Machine-learning estimates, not calculations

Within estimated r2SCAN+rVV10, the Sr3SnO(100) (Pm-3m)/FeNi3(110) (Pm-3m) interface is found to have a work of separation of 2.28 J/m².
the CuPd(110)/spinel-type MgAl2O4(001) interface was studied in estimated r2SCAN+rVV10 (remark: this method failed a lab check: a work of adhesion's change between two substrates), where its work of separation equals 0.93 J/m².
Within estimated r2SCAN+rVV10, the CdGeAs2(110) (I-42d)/CdSnP2(110) (I-42d) interface is found to have a work of separation of 1.49 J/m².
Within estimated r2SCAN+rVV10, the Ti(0001)/TiAl-terminated antiperovskite-type Ti3AlC(001) interface (remark: this method has passed no lab check, and failed one on pairs that react) is found to have a work of separation of 3.58 J/m².
the NbRh3(100) (Pm-3m)/YScO3(100) (Pnma) interface was studied in estimated r2SCAN+rVV10 (remark: this method failed a lab check: work of separation), where its work of separation equals 2.1 J/m².
Pm-3m YbHg(110) on Fm-3m Au(111) was studied in estimated r2SCAN+rVV10, where its work of separation equals 2.52 J/m².
Pnma IrSi(011) on P6/mmm ZrB2(11-20) was studied in estimated r2SCAN+rVV10, where its work of separation equals 4.69 J/m².
Within estimated r2SCAN+rVV10, P63/mcm Mn5Ge3(10-10) on Fd-3m Bi2Ru2O7(110) is found to have a work of separation of 2.66 J/m².